Properties predicted by machine learning for real and hypothetical materials.

[ML-r2SCAN] a-Ti84Nb16 (at.%) (remark: a learned potential made the glass): density = 5.3 g/cm³
[ML-r2SCAN] Nb in Im-3m, dilute I solute: heat of solution from its element = 0.5 eV
[ML-HSE06] Sn1 Ti1 in Pnma: predicted band gap = 0.0 eV
[ML-r2SCAN+rVV10] Al2 Ba1 Sn2 in I4/mmm: predicted band gap = 0.0 eV
[ML-r2SCAN with HSE06 band edges] Si(001) covered by TaNi2, with segregated Sc (remark: this method failed a lab check): electron barrier = 0.4 eV
[ML-r2SCAN] As1 S6 Sc2 Tl3 in I-4m2: mean electron mass = 0.3 electron masses
[an ML model of a dielectric-dependent hybrid+SOC] KTa0.25Nb0.75O3/Ca0.5Pb0.5HfO3 on KTaO3(001) (remark: this method failed a lab check): hole barrier from the first layer into the second = -1.0 eV
[ML-r2SCAN and r2SCAN+rVV10] La3 Na3 S8 Sn1 in R-3m: electronic permittivity = 5.0
[ML-r2SCAN] Ni in P6/mmm, dilute Ca impurity: heat of solution from its element = 1.3 eV
[ML-r2SCAN+rVV10] Cs1 Er1 S2 in P63/mmc, (10-13) surface (remark: 4f levels left out): ionization potential = 4.2 eV
[ML-r2SCAN with HSE06 band edges] β-Ga2O3(-201) covered by ReO3 (remark: this method failed a lab check): electron barrier = 1.9 eV
[ML-r2SCAN with HSE06 band edges] Ag2 K3 O4 in Cmcm, V_O defect, at the chemical potential limit most favorable to the defect (remark: further charges may be stable): formation energy with Fermi level in mid gap = 0.9 eV
[ML-HSE06] amorphous Ge10Si8Te51Se31 (remark: a learned potential made the glass): predicted gap without tail states = 1.6 eV
[ML-r2SCAN] Cr1 Nb1 Ni15 Sb6 in I4/mmm: plasma frequency = 2.4 eV
[ML-r2SCAN+U] Ni1 O6 Sc3 in P-1: mean electron mass = 5 electron masses
[ML-r2SCAN] Sc5 Ti1 Zn6 in Cmmm, Zn/Ti site exchange, charge: 0: energy to exchange two nearby atoms = 0.6 eV
[ML-r2SCAN] Dy2Zr2N3 in C2/m, (010) surface: surface energy = 1.7 J/m²
[ML-r2SCAN+rVV10] ordered Cd0.5Zn0.5Sn0.5Ge0.5N2 in Pc, Ge/N site exchange, charge: 0: energy to exchange two nearby atoms = 6.1 eV
[ML-RPBE] Sr2FeGa3 in P63/mmc, (0001) surface: adsorption energy of S by RPBE = -2.4 eV
[ML-r2SCAN] beta-Ca, dilute Bi impurity: heat of solution from its element = -1.9 eV
[ML-r2SCAN+rVV10] C1 Pm3 Tl1 in Pm-3m, (210) surface: work function = 2.9 eV
[ML-r2SCAN] KGaF4 in Pnma: energy of formation = -3.0 eV per atom
[ML-HSE06] Ba2 O4 Si1 in Fddd, (111) surface, from the bulk band edges: ionization potential = 4.3 eV
[ML-r2SCAN] Co3Ga on ZrO2 (remark: a learned potential made the glass): unrelaxed work of separation = 1.3 J/m²
[ML-r2SCAN] Ga36SbN35 in P3m1, (11-20) surface: ionization potential = 5.2 eV
[an ML model of a dielectric-dependent hybrid+SOC] PbGeO3/KSb0.5Nb0.5O3 (substrate: SrTiO3(001)) (remark: this method failed a lab check): hole barrier from the first layer into the second = 1.3 eV
[ML-HSE06+SOC] GaP0.4375As0.5625/GaP0.9375As0.0625 (substrate: GaAs(001)) (remark: this method failed a lab check): electron barrier from the first layer into the second = -0.2 eV
[ML-r2SCAN] Mo in Pm-3n, dilute Pd solute: heat of solution from its element = 0.2 eV
[ML-r2SCAN] nitrogen in ruthenium at 750 K: free energy of segregation to grain boundaries = -1.1 eV
[ML-r2SCAN+rVV10] LiInPo2 in I4/mcm: mean electron mass = 0.19 electron masses
[ML-r2SCAN] amorphous SiO2/HfO2 gate stack with SmO_x dipole layer (remark: a learned potential made the glass; this method failed a lab check; the HfO2 is largely crystalline): threshold shift = -0.49 V
[ML-PBEsol] As1 S2 Si1 in P-6m2, (10-12) surface: surface energy = 0.3 J/m²